Estimates for ideal, clean interfaces

Cu3VS4(110)/YAlO3(100) interface by ML-r2SCAN+rVV10 -> interface separation energy 1.13 J m⁻²
Pd(111)/Mg2Sn(110) interface by ML-r2SCAN+rVV10 (remark: this method failed a lab check: work of separation) -> interface separation energy 2.96 J m⁻²
Pnma Ru2Si(001) on Pm-3m BaMoO3(100) by ML-r2SCAN+rVV10 -> interface separation energy 2.25 J m⁻²
C2/m TaAs2(10-1) on Im-3m Fe(100) by ML-r2SCAN+rVV10 -> interface separation energy 2.69 J m⁻²
Ga(010) on TiO2(101) (rutile structure) by ML-r2SCAN+rVV10 (remark: this method failed a lab check: a work of adhesion's change between two substrates) -> work of interfacial separation per unit area 0.9 J m⁻²
P-3m1 SrMg2Sb2(0001) on Pnma SrZrO3(010) by ML-r2SCAN+rVV10 -> interface separation energy 1.3 J m⁻²
LaRh(001)/Sn(101) interface by ML-r2SCAN+rVV10 -> interface separation energy 2.22 J m⁻²
Fm-3m Pb(110) on P3221 SiO2(01-11) by ML-r2SCAN+rVV10 (remark: this method failed a lab check: work of separation) -> interface separation energy 0.66 J m⁻²
P4/nmm AgLaOS(102) on F-43m InP(110) by ML-r2SCAN+rVV10 -> interface separation energy 0.79 J m⁻²
Pbcn W2C(010) on Fdd2 PtF4(010) by ML-r2SCAN+rVV10 (remark: this method failed a lab check: work of separation) -> interface separation energy 5.07 J m⁻²
V(111)/Zr(0001) interface by ML-r2SCAN+rVV10 -> interface separation energy 3.98 J m⁻²
ZnAl2Te4(100)/BaZnO2(01-12) interface by ML-r2SCAN+rVV10 -> interface separation energy 0.46 J m⁻²
Ti5Si4(100)/NbP(101) interface by ML-r2SCAN+rVV10 -> interface separation energy 3.9 J m⁻²
LaRu2(110)/HfMo2(110) interface by ML-r2SCAN+rVV10 -> interface separation energy 5.55 J m⁻²
Pd3Sn(111)/SiTe2(0001) interface by ML-r2SCAN+rVV10 -> interface separation energy 1.31 J m⁻²
Hf5Ge3(10-10)/KZnF3(110) interface by ML-r2SCAN+rVV10 (remark: this method failed a lab check: work of separation) -> interface separation energy 2.12 J m⁻²
TiSe(10-10)/SrMg2Sb2(0001) interface by ML-r2SCAN+rVV10 (remark: this method failed a lab check: work of separation) -> interface separation energy 0.43 J m⁻²
HfC(100)/LiZn(100) interface by ML-r2SCAN+rVV10 -> interface separation energy 1.68 J m⁻²
PtGe2(010)/Ge(110) interface by ML-r2SCAN+rVV10 (remark: this method failed a lab check: work of separation) -> interface separation energy 2.13 J m⁻²
SrPd2(111)/Na2Se(110) interface by ML-r2SCAN+rVV10 (remark: this method failed a lab check: work of separation) -> interface separation energy 0.87 J m⁻²
Cmcm Hf3AlN(001) on P42/mnm SnO2(101) by ML-r2SCAN+rVV10 (remark: this method failed a lab check: work of separation) -> interface separation energy 4.61 J m⁻²
NiSi2(110)/SbI3(10-11) interface by ML-r2SCAN+rVV10 (remark: this method failed a lab check: work of separation) -> interface separation energy 0.41 J m⁻²
BaNiO3(10-10)/AlN(0001)A interface by ML-r2SCAN+rVV10 -> interface separation energy 1.43 J m⁻²
YGa2(10-11)/PtTe2(0001) interface by ML-r2SCAN+rVV10 -> interface separation energy 0.95 J m⁻²